Surrogate-model predictions

Crystal, Symmetry, Case, Functional, Remark, Transition level above valence band (+1/0) [eV]
diamond cubic Si, Fd-3m, Ag on Si's site next to Ag on Si's site, estimated HSE06 hybrid DFT, shallow levels aren't counted, 0.08